| Compound | Space group | System | Theory | Remark | Result |
|---|---|---|---|---|---|
| Si0.77Zr0.16B0.07O1.96 glass | - | - | ML-r²SCAN+rVV10 | a learned potential made the glass | E-modulus 62 GPa |
| Au(111) [Fm-3m]/AlN(10-10) [P63mc] stack, fit 4 | - | - | ML-r²SCAN+rVV10 with HSE06 band edges | this method failed a lab check | Ec − EF at the interface 3.3 eV |
| junction between In0.75Al0.0625Ga0.1875As0.6875P0.3125 and In0.875Al0.125As, pseudomorphic on InP(110) | - | - | ML-HSE06 + spin-orbit coupling | this method failed a lab check | band offset CBM(In0.875Al0.125As) − CBM(In0.75Al0.0625Ga0.1875As0.6875P0.3125) -0.1 eV |
| CaSe(100) [Fm-3m]/Cu3VS4(100) [P-43m] heterostructure | - | - | ML-r²SCAN+rVV10 with HSE06 band edges | - | band offset VBM(CaSe) − VBM(Cu3VS4) 0.5 eV |
| SrSiO3(11-1) [C2/c] covered by Te(10-10) [P3121] | - | - | ML-r²SCAN+rVV10 | this method failed a lab check | interface separation energy 0.3 J/m2 |
| Bi2MnTiO6 | R3 | - | ML-r²SCANh | without LO-TO splitting | highest phonon wavenumber at q = 0 (without LO–TO splitting) 682 1/cm |
| tetragonal Si3O4(210) surface | P4122 | from the bulk band edges | ML-DFT-HSE06 | - | ionisation energy 6.3 eV |
| GdHo3MnCr3O12 | Pmc21 | (110) surface, from the bulk band edges | ML-r²SCAN+U | 4f levels left out | ionisation energy 4.5 eV |
| silicon boron oxynitride glass (B/(Si+B) = 0.42, N/(N+O) = 0.49) | - | - | ML-r²SCAN+rVV10 | a learned potential made the glass | mass density 2.4 g/cm^3 |
| tetragonal Ba4Pm2Cd4Te5 | P4mm | - | ML-r²SCAN+rVV10 | 4f levels left out | estimated bandgap energy 0.0 eV |
| KPrS2(0001) [R-3m]/RbO(011) [Immm] heterostructure | - | - | ML-r²SCAN+rVV10 with HSE06 band edges | 4f levels left out | band offset VBM(KPrS2) − VBM(RbO) -0.6 eV |
| tetragonal NiZr2O2(001) surface | I4/mmm | - | ML-BEEF-vdW, on RPBE's structures | - | E_ads(O) from BEEF-vdW -0.8 eV |
| rhombohedral ZnMnF6(10-11) surface | R-3 | from the bulk band edges | ML-DFT-r2SCAN | - | ionisation energy 10.3 eV |
| RhTe2–MoSi2N4 monolayer interface | - | - | ML-r²SCAN+rVV10 | - | rigid work of separation 0.3 J/m2 |
| hexagonal Mo2GaC | P63/mmc | - | ML-r²SCAN, quasi-harmonic to first order | - | mean linear thermal expansion coefficient at 300 K from r2SCAN 8 ppm/K |
| LaCrO3 | Pm-3m | - | ML-r²SCAN+U+rVV10 | - | hole effective mass mp* 3.2 m_e |
| hexagonal CaMgCu | P-62m | - | ML-DFT-r2SCAN | - | bulk resistivity at room temperature 15 μΩ-cm |
| rhombohedral GeSb6Te10 | R-3m | - | ML-r²SCAN+rVV10 | - | hole effective mass mp* 0.14 m_e |
| orthorhombic Ir3Se2 | Aem2 | pair of Se_Ir and Ir_Se antisite defects, charge: 0 | ML-DFT-r2SCAN | - | energy cost of swapping two nearby atoms 3.3 eV |
| rhombohedral SmZrN2(10-14) surface | R-3m | - | ML-DFT-r2SCAN | - | Ead of F using r²SCAN -2.5 eV |
| InAlAs2(110) contacted by CuSe2 | - | - | ML-r²SCAN with HSE06 band edges | this method failed a lab check | Ec − EF at the interface 0.7 eV |
| amorphous Si86Ta14 oxide | - | - | ML-r²SCAN with HSE06's shift | a learned potential made the glass; this method failed a lab check | estimated Tauc optical gap 5.8 eV |
| Hf5Si3 on GaAs(001) | - | - | ML-r²SCAN with HSE06 band edges | this method failed a lab check | Ec − EF at the interface 0.6 eV |
| triclinic K3Na2Tl2InCl10 | P-1 | - | ML-DFT-HSE06 | - | estimated bandgap energy 4.3 eV |
| tetragonal La32InGe7Bi16 | I-4 | - | ML-DFT-r2SCAN | - | modulus of rigidity 27 GPa |
| ThSe(100) [Fm-3m]/ZrSe2(0001) [P-3m1] stack | - | - | ML-r²SCAN+rVV10 with HSE06 band edges | this method failed a lab check | Ec − EF at the interface 0.1 eV |
| P63/mmc GaSe(0001) on R-3m NaScO2(10-14) | - | - | ML-r²SCAN+rVV10 with HSE06 band edges | - | band offset VBM(GaSe) − VBM(NaScO2) 0.6 eV |
| tetragonal TbTcO5 | I-4 | - | ML-PBE0 | without LO-TO splitting | highest phonon wavenumber at q = 0 (without LO–TO splitting) 984 1/cm |
| Li7TaO6 | R3 | Mg on Li's site | ML-DFT-HSE06 | further charges may be stable | (+1/0) level relative to the valence band maximum 5.1 eV |
| triclinic C8H18I4Ba2 | P-1 | - | ML-r²SCAN+rVV10 | - | electron effective mass m* 1.2 m_e |
| HfO2 with a CdY overlayer | - | - | ML-DFT-r2SCAN | a learned potential made the glass; this method failed a lab check | eWF 3.3 eV |
| Se0.82Sb0.18 glass | - | - | ML-DFT-HSE06 | a learned potential made the glass | estimated electronic band gap ignoring tail states 1.6 eV |